fluorite-structured CdF2(110)–NiAl(110) interface by ML-r2SCAN+rVV10 (remark: this method failed a lab check) → work of separation 1.37 J/m²
Ta-terminated CuAl2-structured Ta2B(001)–Cr(110) interface by ML-r2SCAN+rVV10 (remark: this method failed a lab check) → work of separation 4.64 J/m²
N-terminated δ-MoN-structured MoN(11−20)–CuAu(101) interface by ML-r2SCAN+rVV10 (remark: this method failed a lab check) → work of separation 1.29 J/m²
TaN(110) (rock salt type)–CuPd(110) interface by ML-r2SCAN+rVV10 (remark: this method failed a lab check) → work of separation 3.79 J/m²
Sn(100) on NaTaO3(010) (orthorhombic perovskite structure) by ML-r2SCAN+rVV10 (remark: this method failed a lab check) → work of separation 0.42 J/m²
anti-CdI2-structured Nb2C(01−12)–Pd(111) interface by ML-r2SCAN+rVV10 (remark: this method failed a lab check) → work of separation 4.24 J/m²
RuAl(110) on ZnO(10−10) (wurtzite structure) by ML-r2SCAN+rVV10 (remark: this method failed a lab check) → work of separation 1.92 J/m²
TiO2-terminated cubic perovskite-structured BaTiO3(001)–Pt(001) interface by ML-r2SCAN+rVV10 (remark: this method failed a lab check) → work of separation 1.60 J/m²
Ni(001) on B-ended AlB2(10−14) (aluminium diboride structure) by ML-r2SCAN+rVV10 (remark: this method failed a lab check) → work of separation 4.06 J/m²
zircon-structured HfSiO4(101)–Os(0001) interface by ML-r2SCAN+rVV10 (remark: this method failed a lab check) → work of separation 1.25 J/m²
WC-terminated ζ-Fe2N-structured W2C(110)–Ni(111) interface by ML-r2SCAN+rVV10 (remark: this method failed a lab check) → work of separation 4.41 J/m²
berlinite-structured GaPO4(01−12)–Au(001) interface by ML-r2SCAN+rVV10 (remark: this method failed a lab check) → work of separation 0.59 J/m²
Ca-terminated orthorhombic perovskite-structured CaTiO3(010)–Cu3Au(111) interface by ML-r2SCAN+rVV10 (remark: this method failed a lab check) → work of separation 0.92 J/m²
B-terminated aluminium diboride-structured ScB2(0001)–Co(0001) interface by ML-r2SCAN+rVV10 (remark: this method failed a lab check) → work of separation 5.34 J/m²
CuAu(101) on Ga2O3(11−20) (corundum structure) by ML-r2SCAN+rVV10 (remark: this method failed a lab check) → work of separation 1.05 J/m²
Na(110) on CdF2(110) (fluorite structure) by ML-r2SCAN+rVV10 (remark: this method failed a lab check) → work of separation 1.64 J/m²
fluorite-structured ThO2(111)–La(111) interface by ML-r2SCAN+rVV10 (remark: this method failed a lab check) → work of separation 1.14 J/m²
Ga2O3(010) (β-gallia type)–Ru(0001) interface by ML-r2SCAN+rVV10 (remark: this method failed a lab check) → work of separation 2.42 J/m²
Pd(111) on Hf-ended HfB2(0001) (aluminium diboride structure) by ML-r2SCAN+rVV10 (remark: this method failed a lab check) → work of separation 5.66 J/m²
Nb-terminated aluminium diboride-structured NbB2(0001)–K(110) interface by ML-r2SCAN+rVV10 (remark: this method failed a lab check) → work of separation 1.15 J/m²
matlockite-structured LaOBr(001)–K(110) interface by ML-r2SCAN+rVV10 (remark: this method failed a lab check) → work of separation 0.19 J/m²
Al-terminated 211 MAX-structured Ti2AlN(0001)–Cr(110) interface by ML-r2SCAN+rVV10 (remark: this method failed a lab check) → work of separation 3.65 J/m²
rock salt-structured VC(001)–Pt(001) interface by ML-r2SCAN+rVV10 (remark: this method failed a lab check) → work of separation 3.25 J/m²
anti-anatase-structured Mo2N(001)–CuPd(110) interface by ML-r2SCAN+rVV10 (remark: this method failed a lab check) → work of separation 3.33 J/m²